Estimates for ideal, clean interfaces

ML-estimated r2SCAN+rVV10 predicts that P63/mmc Ru(10-11) on Pmmn Cu3Al(100) has an ideal work of separation of 4.2 J m⁻². ML-estimated r2SCAN+rVV10 gives Fm-3m LaTe(100) on I4/mmm Ca4As2O(001) (remark: this method failed a lab check: work of separation) an ideal work of separation of 1.2 J m⁻². ML-estimated r2SCAN+rVV10 gives CdTe (111)B [F-43m]/Mg3Sb2 (10-11) [P-3m1] an ideal work of separation of 0.8 J m⁻². ML-estimated r2SCAN+rVV10 predicts that Li (100) [Im-3m]/Nb5Te4 (110) [I4/m] has an ideal work of separation of 1.1 J m⁻². ML-estimated r2SCAN+rVV10 gives FePd (101) [P4/mmm]/SrHg (100) [Pm-3m] an ideal work of separation of 2.2 J m⁻². ML-estimated r2SCAN+rVV10 gives AlInAs2 (100) [P-4m2] [zincblende (110)]/ZnRh2O4 (110) [Fd-3m] an ideal work of separation of 3.3 J m⁻². ML-estimated r2SCAN+rVV10 predicts that CaTe (100) [Fm-3m]/NiO (100) [Fm-3m] has an ideal work of separation of 0.7 J m⁻². ML-estimated r2SCAN+rVV10 predicts that Fm-3m PbSe(100) on P42/mmc PtS(001) has an ideal work of separation of 0.3 J m⁻². ML-estimated r2SCAN+rVV10 gives Nb6C5 (110) [C2/m]/AgInSe2 (101) [I-42d] (remark: this method failed a lab check: work of separation) an ideal work of separation of 2.3 J m⁻². ML-estimated r2SCAN+rVV10 gives Co2Si (101) [Pnma]/VB2 (10-11) [P6/mmm] an ideal work of separation of 4.5 J m⁻². ML-estimated r2SCAN+rVV10 gives Ga(010) on TiO2(101) (anatase structure) (remark: this method failed a lab check: a work of adhesion's change between two substrates) an ideal work of separation of 0.6 J m⁻². ML-estimated r2SCAN+rVV10 predicts that CdF2 (111) with a Ni (111) overlayer (remark: this method failed a lab check: a work of adhesion's change between two substrates) has an ideal work of separation of 0.9 J m⁻².